Rough figures, taken from calculations and perturbed at random

| Crystal | Symmetry | System | Functional | Remark | Result |
|---|---|---|---|---|---|
| 4H-silicon carbide | P6_3mc, hexagonal | aluminum-vacancy pair (Al_Si–Va_Si) | approximate HSE06 hybrid DFT | Al_Si–v_Si(+1) can rearrange into a lower defect; Al_Si–v_Si(0) can rearrange into a lower defect; Al_Si–v_Si can rearrange into a lower defect; at or just beyond a band edge in HSE06 | transition level ε(0/+1) measured from the VBM -0.17 eV |
| diamond cubic Si | Fd-3m | Zn on Si's site next to Zn on Si's site | approximate HSE06 hybrid DFT | - | binding energy Eb for (Zn_Si–Zn_Si) (q = +1) formed from Zn_Si (q = 0) + Zn_Si (q = +1) (positive means attraction) 1.65 eV |
| zinc blende gallium arsenide | - | nitrogen-vacancy pair (N_As–Va_As) | approximate HSE06 hybrid DFT | N_As–v_As can rearrange into a lower defect; v_As can rearrange into a lower defect | binding energy Eb for Fermi level at the conduction band minimum (positive means attraction) 0.39 eV |
| hafnium oxide | Pca2_1, orthorhombic | fluorine-silicon pair (F_O–Si_Hf) | approximate HSE06 hybrid DFT | - | binding energy Eb for neutral pair from neutral constituents (positive means attraction) 1.55 eV |
| bixbyite indium oxide | - | indium-vacancy-assisted migration of indium-site lanthanum, q = -3 | approximate HSE06 hybrid DFT | - | ΔEm for 3D migration 3.25 eV |
| α-Al2O3 | R-3c | Mg on Al's site next to Y on Al's site | approximate HSE06 hybrid DFT | - | binding energy Eb for Fermi level at the valence band maximum (positive means attraction) 0.57 eV |
| baddeleyite (zirconia) | - | lanthanum-fluorine pair (La_Zr–F_i) | approximate HSE06 hybrid DFT | the host may rearrange around La_Zr–F_i(0); the host may rearrange around F_i(0); F_i can rearrange into a lower defect | binding energy Eb for neutral pair from neutral constituents (positive means attraction) 2.35 eV |
| ordered Hf0.5Zr0.5O2 | Pc, monoclinic | lanthanum-lanthanum pair (La_Hf–La_Zr), alloy with ordered site occupancy | approximate HSE06 hybrid DFT | the host may rearrange around La_Hf–La_Zr(+2); the host may rearrange around La_Hf(+1); the host may rearrange around La_Zr(+1) | binding energy Eb for (La_Hf–La_Zr) (q = +2) formed from La_Hf (q = +1) + La_Zr (q = +1) (positive means attraction) 0.92 eV |
| zinc blende gallium antimonide | - | gallium-vacancy-assisted migration of gallium-site silicon, q = -2 | approximate r2SCAN meta-GGA | - | ΔEm for 3D migration 1.87 eV |
| diamond-cubic Ge | Fd-3m | C on Ge's site next to a vacancy of Ge | approximate HSE06 hybrid DFT | - | transition level ε(−3/−2) measured from the VBM 0.24 eV |
| monoclinic gallium oxide | - | aluminum-nitrogen pair (Al_Ga–N_O) | approximate HSE06 hybrid DFT | Al_Ga–N_O(+3) has rearranged away from the named sites | transition level ε(+1/+3) measured down from the CBM 3.1 eV |
| beta-silicon nitride | - | oxygen-silicon pair (O_N–Si_N) | approximate HSE06 hybrid DFT | the host may rearrange around O_N(0) | binding energy Eb for (O_N–Si_N) (q = -1) formed from O_N (q = 0) + Si_N (q = -1) (positive means attraction) 1.4 eV |
| zinc-blende CdTe | F-43m | As on Te's site next to a vacancy of Cd | approximate HSE06 hybrid DFT | the host may rearrange around As_Te–v_Cd(-1); As_Te–v_Cd can rearrange into a lower defect | binding energy Eb for (As_Te–Va_Cd) (q = -1) formed from As_Te (q = -1) + Va_Cd (q = 0) (positive means attraction) 0.23 eV |